Estimates, from a fitted model

compound | ML-estimated E_g [eV]
Bi0.46Ho1.54Se1.91S1.09: 1.00
Ba0.05Sr0.95Nb6O16: 3.37
EuHgGe0.95Pb0.05Se4: 2.01
As1 Bi1 S2 Te1: 0.60
Cu1.568Ag0.392Zn0.99Sn0.28As0.74Se4 [Pmn21]: 1.19
Bi1 Cl1 Hg1 S2: 1.94
Tl3Bi2Cl9 [P-3m1]: 2.93
LiZnAuSe4: 1.23
Cs1 Sb3 Se5: 1.29
C8S3B50: 2.79
Se0.98Te0.02: 1.82
YAg3P1.6Se0.4S8: 2.36
As2 Cl3 La5 O9: 4.29
C1 Ge1 I2 Li5 O12: 4.45
TaBr4.25F0.75 [P-1]: 2.52
Zr0.05Ge0.95Se [Pnma]: 1.14
Eu0.5Ba0.5ErAgS3: 2.04
Co1 N2 O2 S2: 2.76
Rb0.25K0.75F: 10.20
Sn0.5Hf0.5S2 [P-3m1]: 1.87
As2 Bi1 K1 S6: 1.78
Cu2 Hg1 O3 Sn1 Te1: 0.75
NdCeI3.92H0.08 [C2/c]: 1.54
Ga1.24In0.76Se3: 2.20